# Estimates from a network trained on simulations for materials that may not exist (not calculations)

At the ML-r2SCAN level, the Hf5Si3–Si (110) interface, with interfacial O shows an interface energy of -0.33 J/m².

According to ML-r2SCAN, the MgCu2–InP (110) interface has an interface energy of 0.42 J/m².

At the ML-r2SCAN level, the ZrC–c-BN (001) interface shows an interface energy of 3.83 J/m².

According to ML-r2SCAN, the AuGa–AlN (000-1) interface has an interface energy of 1.60 J/m².